{"formula": "monoclinic Ca4Ga2Si2O11(10-2) surface", "sg": "C2, no. 5", "case": "from the bulk band edges", "xc": "ML-r²SCAN", "CBM depth below vacuum [eV]": 1.23}
{"formula": "triclinic SnTa2O3Cl8(-111) surface", "sg": "P-1, no. 2", "case": "from the bulk band edges", "xc": "ML-r²SCAN+rVV10", "CBM depth below vacuum [eV]": 5.19}
{"formula": "monoclinic Ac2O(CN2)2(20-1) surface", "sg": "C2/c, no. 15", "case": "from the bulk band edges", "xc": "ML-HSE", "CBM depth below vacuum [eV]": 1.14}
{"formula": "orthorhombic Ca2ZrO4(011) surface", "sg": "Imma, no. 74", "case": "from the bulk band edges", "xc": "ML-r²SCAN+U", "CBM depth below vacuum [eV]": -0.07}